Machine-learning estimates, not calculations

Task: estimate the ML-predicted r²SCAN+rVV10 result for the Fm-3m Xe(110)/Cmcm NaAlF<sub>4</sub>(010) interface.
Answer: work of separation 0.11 J/m²

Task: estimate the ML-predicted r²SCAN+rVV10 result for the Immm Nb<sub>3</sub>B<sub>4</sub>(001)/Fm-3m Rh(111) interface.
Answer: work of separation 5.31 J/m²

Q: What does ML-predicted r²SCAN+rVV10 give for P63/mmc Zr(10-10) on P2/c ScTaO4(110) (remark: this method failed a lab check: work of separation)?
A: The work of separation is 2.65 J/m².

Q: What does ML-predicted r²SCAN+rVV10 give for the Cmcm ZrSi(111)/P6<sub>3</sub>/mmc Mg(10-10) interface?
A: The work of separation is 1.69 J/m².

Task: estimate the ML-predicted r²SCAN+rVV10 result for F-43m TiNiSn(110) on P42/mnm TiO2(110).
Answer: work of separation 1.48 J/m²

Task: estimate the ML-predicted r²SCAN+rVV10 result for Fm-3m Mg2Sn(111) on P-6m2 InSe(0001).
Answer: work of separation 0.41 J/m²

Task: estimate the ML-predicted r²SCAN+rVV10 result for the Pm-3m SrTl(100)/P-3m1 SrMg<sub>2</sub>N<sub>2</sub>(10-11) interface (remark: this method failed a lab check: work of separation).
Answer: work of separation 0.93 J/m²

Q: What does ML-predicted r²SCAN+rVV10 give for Fm-3m K2SiF6(110) on Pnma LaGaO3(100)?
A: The work of separation is 0.54 J/m².

Task: estimate the ML-predicted r²SCAN+rVV10 result for the P6<sub>3</sub>/mmc MoTe<sub>2</sub>(0001)/C2/m BaBiO<sub>3</sub>(111) interface.
Answer: work of separation 0.33 J/m²

Q: What does ML-predicted r²SCAN+rVV10 give for P-31m Ta2N(10-10) on Pm-3m PrMg(111)?
A: The work of separation is 3 J/m².

Task: estimate the ML-predicted r²SCAN+rVV10 result for Cmcm YGe(001) on P42/mnm TaO2(110).
Answer: work of separation 1.65 J/m²

Q: What does ML-predicted r²SCAN+rVV10 give for the I-4 Zr<sub>3</sub>Te(100)/Fm-3m KF(100) interface (remark: this method failed a lab check: work of separation)?
A: The work of separation is 0.63 J/m².

Task: estimate the ML-predicted r²SCAN+rVV10 result for the In(101)/YOF(0001) (rhombohedral oxyfluoride structure) interface (remark: this method failed a lab check: a work of adhesion's change between two substrates).
Answer: work of separation 0.31 J/m²

Q: What does ML-predicted r²SCAN+rVV10 give for the P4<sub>2</sub>/mnm MoO<sub>2</sub>(100)/Fd-3m LaPt<sub>2</sub>(111) interface?
A: The work of separation is 2.96 J/m².

Task: estimate the ML-predicted r²SCAN+rVV10 result for Fm-3m DyH2(110) on Fm-3m K2S(111) (remark: this method failed a lab check: work of separation).
Answer: work of separation 0.41 J/m²

Task: estimate the ML-predicted r²SCAN+rVV10 result for the P2<sub>1</sub>/m HfTe<sub>3</sub>(001)/Pm-3m SrMg(111) interface.
Answer: work of separation 1.37 J/m²

Task: estimate the ML-predicted r²SCAN+rVV10 result for the I4/mmm NbPd<sub>3</sub>(001)/P4<sub>2</sub>/nmc ZrO<sub>2</sub>(001) interface (remark: this method failed a lab check: work of separation).
Answer: work of separation 2.24 J/m²

Task: estimate the ML-predicted r²SCAN+rVV10 result for the Cmcm CrB(010)/P6<sub>3</sub>/mmc LaSeF(10-10) interface (remark: this method failed a lab check: work of separation).
Answer: work of separation 0.74 J/m²

Q: What does ML-predicted r²SCAN+rVV10 give for the P-31c Ti<sub>3</sub>O(10-11)/P6<sub>3</sub>/mmc Ta<sub>2</sub>GaC(0001) interface?
A: The work of separation is 4.31 J/m².

Q: What does ML-predicted r²SCAN+rVV10 give for Im-3m Fe(110) on I4/m Hf5Te4(110)?
A: The work of separation is 2.18 J/m².

Q: What does ML-predicted r²SCAN+rVV10 give for the Pnma TiSi(210)/P-3m1 Ta<sub>2</sub>C(10-10) interface?
A: The work of separation is 4.92 J/m².

Task: estimate the ML-predicted r²SCAN+rVV10 result for the Cmcm YSi(111)/Fm-3m Ac(100) interface.
Answer: work of separation 1.57 J/m²

Q: What does ML-predicted r²SCAN+rVV10 give for the P6<sub>3</sub>/mmc Re(0001)/P-3m1 Ge<sub>2</sub>As<sub>2</sub>Te<sub>5</sub>(0001) interface (remark: this method failed a lab check: work of separation)?
A: The work of separation is 1.79 J/m².

Task: estimate the ML-predicted r²SCAN+rVV10 result for the Fm-3m PtSn<sub>2</sub>(110)/P-31c Ti<sub>3</sub>O(10-10) interface.
Answer: work of separation 2.69 J/m²